Estimates, from a fitted model

# ML-estimated E_g [eV]; ML-estimated bulk modulus [GPa]
Ba₃C₃F₂K₂O₉, 6.10 49.0
Ga2FeO3.7Se0.3, 2.34 154
Br₂GaKO₃Zn₂, 5.17 31.4
Ba₈Fe₁₀N₁₂O₄₁, 2.46 52
Li2SiHgSe4, 2.16 40.6
KCr₀.₀₈Sb₀.₉₂S₂O₈, 2.92 25.4
AsS₀.₉O₀.₁, 2.25 12.0
HoK₂Nb₇O₂₀, 3.51 114
Cs4HgBr6, 3.80 11.5
Br₂Er₂O₁₁S, 5.05 48.9
BiMgO₅P (P1̄, no. 2), 3.99 80
K₂MgS₄Si, 4.14 25.0
Li₂S₆Si₂Sn, 2.79 31.1
Ca0.79Er0.21F2.1, 10.49 88
LiNiPS1.2O2.8, 3.30 58
BiPd₀.₆Mn₀.₄O₃, 1.15 91